Rh (rhodium metal) (No. 225), single titanium impurity atom
functional: ML-DFT-r2SCAN
solution energy E_sol (elemental solute reference): -2.68 eV

Pd (palladium) (No. 225), single iridium impurity atom
functional: ML-DFT-r2SCAN
solution energy E_sol (elemental solute reference): 0.46 eV

Fe (iron) (No. 194), single copper impurity atom
functional: ML-DFT-r2SCAN
solution energy E_sol (elemental solute reference): 0.43 eV

fcc titanium, single iron impurity atom
functional: ML-DFT-r2SCAN
solution energy E_sol (elemental solute reference): 0.32 eV

Si (silicon) (No. 229), single selenium impurity atom
functional: ML-DFT-r2SCAN
solution energy E_sol (elemental solute reference): 0.50 eV

Cr (chromium) (No. 194), single gallium impurity atom
functional: ML-DFT-r2SCAN
solution energy E_sol (elemental solute reference): -0.34 eV

body-centered cubic germanium (No. 229), single strontium impurity atom
functional: ML-DFT-r2SCAN
solution energy E_sol (elemental solute reference): 0.64 eV

Co (Im-3m), dilute Ru solute
functional: ML-DFT-r2SCAN
solution energy E_sol (elemental solute reference): 0.73 eV

Ag (silver) (No. 139), single silicon impurity atom
functional: ML-DFT-r2SCAN
solution energy E_sol (elemental solute reference): 0.90 eV

Hf (P63/mmc), dilute Bi solute
functional: ML-DFT-r2SCAN
solution energy E_sol (elemental solute reference): -0.21 eV

Bi (bismuth) (No. 166), single yttrium impurity atom
functional: ML-r²SCAN+rVV10
solution energy E_sol (elemental solute reference): -0.85 eV

Sn (I41/amd), dilute P solute
functional: ML-DFT-r2SCAN
solution energy E_sol (elemental solute reference): 0.60 eV

body-centered cubic niobium, single palladium impurity atom
functional: ML-DFT-r2SCAN
solution energy E_sol (elemental solute reference): -0.89 eV

La (P63/mmc), dilute S solute
functional: ML-DFT-r2SCAN
solution energy E_sol (elemental solute reference): -2.73 eV